Machine-learning estimates, not calculations

compound  theory  remark  result
R-3m BaNiF6(11-20) on C2/m HgCdO2(100)  estimated r²SCAN+rVV10  -  work of interfacial separation 0.55 J m⁻²
Pm-3m RuAl(100) on I4/mcm V5Si3(100)  estimated r²SCAN+rVV10  -  work of interfacial separation 6.04 J m⁻²
P6/mmm ThNi2(10-11) on P63/mmc Mg(0001)  estimated r²SCAN+rVV10  -  work of interfacial separation 1.94 J m⁻²
orthorhombic Nb2C(100)/orthorhombic Nb2B3(010)  estimated r²SCAN+rVV10  -  work of interfacial separation 4.63 J m⁻²
I4/mmm WSi2(001) on Fm-3m PtIn2(111)  estimated r²SCAN+rVV10  -  work of interfacial separation 1.8 J m⁻²
D03-ordered Fe3Al(100)/cubic TiNiSn(110)  estimated r²SCAN+rVV10  this method failed a lab check: work of separation  work of interfacial separation 3.44 J m⁻²
Fm-3m ThP(100) on Im-3m Li(111)  estimated r²SCAN+rVV10  -  work of interfacial separation 1.14 J m⁻²
tetragonal BiOBr(001)/trigonal Ho2O2Se(0001)  estimated r²SCAN+rVV10  -  work of interfacial separation 0.29 J m⁻²
orthorhombic ZrGe2(010)/tetragonal NiSi3P4(100)  estimated r²SCAN+rVV10  this method failed a lab check: work of separation  work of interfacial separation 2.31 J m⁻²
CaF2-type NiSi2(110)/rhombohedral CuRhO2(10-14)  estimated r²SCAN+rVV10  this method failed a lab check: work of separation  work of interfacial separation 2.85 J m⁻²
Fm-3m Al(100) on I-4 Cu2ZnGeTe4(100)  estimated r²SCAN+rVV10  this method failed a lab check: work of separation  work of interfacial separation 0.95 J m⁻²
hexagonal Hf5Si3(0001)/trigonal La2O2S(0001)  estimated r²SCAN+rVV10  this method failed a lab check: work of separation  work of interfacial separation 1.81 J m⁻²
tetragonal TiAl(110)/cuprite Cu2O(110)  estimated r²SCAN+rVV10  this method failed a lab check: work of separation  work of interfacial separation 3.11 J m⁻²
Chevrel-phase Mo3Te4(01-12)/cubic YZn(110)  estimated r²SCAN+rVV10  -  work of interfacial separation 1.61 J m⁻²
hexagonal NbSi2(10-10)/cubic HgF2(110)  estimated r²SCAN+rVV10  this method failed a lab check: work of separation  work of interfacial separation 3.45 J m⁻²
orthorhombic Cu3Ge(100)/413 MAX phase AlTi4N3(0001)  estimated r²SCAN+rVV10  -  work of interfacial separation 4.12 J m⁻²
monoclinic LuTaO4(010)/monoclinic Zn3Mo2O9(001)  estimated r²SCAN+rVV10  -  work of interfacial separation 1.29 J m⁻²
cubic MgPd(110)/hexagonal WC(11-20)  estimated r²SCAN+rVV10  -  work of interfacial separation 2.91 J m⁻²
CuAu(101) on Al-terminated aluminium diboride-type AlB2(0001)  estimated r²SCAN+rVV10  this method has passed no lab check, and failed one on pairs that react  work of separation (WoS) 2.88 J m⁻²
P-62m TaN(11-20) on Cmc21 MoP2(010)  estimated r²SCAN+rVV10  -  work of interfacial separation 1.25 J m⁻²
cubic HfRu(110)/perovskite Ti3AlN(110)  estimated r²SCAN+rVV10  -  work of interfacial separation 4.2 J m⁻²
hexagonal Zn(0001)/orthorhombic RuSb2(101)  estimated r²SCAN+rVV10  this method failed a lab check: work of separation  work of interfacial separation 1.35 J m⁻²
I4/mmm Gd2BiO2(101) on P63mc AlN(11-20)  estimated r²SCAN+rVV10  this method failed a lab check: work of separation  work of interfacial separation 1.68 J m⁻²
monoclinic MgV2O6(001)/tetragonal MnF2(100)  estimated r²SCAN+rVV10  -  work of interfacial separation 0.72 J m⁻²